Rough figures, taken from calculations and perturbed at random.

At the approximate r2SCAN (VASP, relaxed) level, the shift of the electron barrier for substitutional As on Si site 1 (2 Ge and 2 Si neighbors) in layer 3 of the a-Ni0.50(Si,Ge)0.50/Si0.5Ge0.5 interface (sample 1) is about -0.44 eV.
This section concerns Be_Ge or Be_Si at the Ge/Si(110) interface (1.59×10¹⁴ per cm²), whose segregation energy (from the interior of Si) in approximate HSE06 is -1.3 eV.
According to approximate r2SCAN+rVV10 with HSE06 band edges, the valence offset (film less substrate) for Fm-3m Mg2Si(110) on I-42d AgAlTe2(101) equals about 1.1 eV.
Within approximate r2SCAN, the transition level above valence band (0/-1) for the Mg_{Hf}–W_{Hf} complex in m-hafnium(IV) oxide comes to 2.4 eV.
Checked the approximate HSE06 segregation energy (from the interior of Ge) for phosphorus occupying the germanium site at the interface of GaAs grown on (001)-oriented germanium (1.55×10¹⁴ per cm²) and got about -0.13 eV.
Within approximate HSE06, the segregation energy (from the interior of In0.25Ga0.75N) for a substitutional Be impurity (Ga or In site) at the In0.25Ga0.75N/GaN(0001) interface (2.85×10¹⁴ per cm²) comes to 0.12 eV.
Based on approximate PBE0, the transition level above valence band (+1/-1) for the Al_{Si}–V_{O} complex in α-quartz silicon(IV) oxide is estimated at 4.09 eV.
In approximate HSE06 + spin-orbit coupling, the electron barrier from the first layer into the second associated with the Hg0.625Zn0.0625Cd0.3125S/ZnSe0.9375Te0.0625 interface, coherently strained to (001)-oriented InP is about 1.44 eV.
We consider Nb3Si on amorphous Al2O3 (remark: a learned potential made the glass), for which the approximate r2SCAN unrelaxed work of separation is about 1.7 J/m².
Density functional theory with approximate HSE06 puts the metastable transition level below conduction band (-3/-4) for the Si_{Hf}–V_{Hf} complex in o-hafnium(IV) oxide (Pca21) (remark: Si_Hf–v_Hf(-4) may not be converged) at about 4.54 eV.
When In for Si in plane 2 (site 2, with 4 Si as neighbours) at a contact of amorphous Ti0.33Si0.67 on Si, sample 4 is treated with approximate r2SCAN (VASP, unrelaxed, k points: 2, spin orbit: False), the segregation energy from the bulk is -0.33 eV.
The approximate HSE06 result for the binding energy (positive if they attract) (between neutral defects) of Mg on Al's site next to interstitial H in alpha-Al2O3 (R-3c) is about 6.14 eV.
The short answer is that the approximate r2SCAN partition energy (inside Si0.5Ge0.5 less inside Si) for an interfacial Tl_Ge or Tl_Si defect in the Si0.5Ge0.5/Si(111) heterostructure (1.95×10¹⁴ per cm²) (remark: the alloy is an ordered stand-in) is about -0.1 eV.
For a system consisting of a Σ5(210) grain boundary in Co with C in hole 1 and P for its tight atom, in a 2-fold cell, the approximate r2SCAN segregation energy per defect is -0.63 eV.
Next is C_{O} in hexagonal lanthanum sesquioxide (P-3m1) (remark: the host may rearrange around C_O(+6); C_O(+6) may not be converged), where approximate HSE06 puts the metastable transition level below conduction band (+6/+5) at about 1.80 eV.
The approximate HSE06 prediction for the binding energy (positive if they attract) (between neutral defects) of the V_{Al}–H_{i} complex in rhombohedral lanthanum aluminium oxide (remark: the host may rearrange around v_Al–H_i(0)) is 6.3 eV.
What does approximate r2SCAN (Ansatz, on VASP's structure) give for the segregation energy from the bulk of substitutional B on Si site 1 (1 Ge and 3 Si neighbors) in layer 2 of the a-Ti0.50(Si,Ge)0.50/Si0.5Ge0.5 interface (sample 13)? about -0.15 eV.
